Rough figures, taken from calculations and perturbed at random

Sr on Hf's site next to Y on Hf's site in HfZrO4 (Pc) (an ordered alloy) was studied in approximate hybrid DFT (HSE06) (remark: the host may rearrange around Sr_Hf–Y_Hf(+1)), where its transition level above valence band (+1/0) equals 0.14 eV.
Mg on Si's site next to N on O's site in α-quartz SiO2 (P3221) was studied in approximate hybrid DFT (HSE06) (remark: Mg_Si–N_O can rearrange into a lower defect), where its transition level above valence band (+1/0) equals 2.36 eV.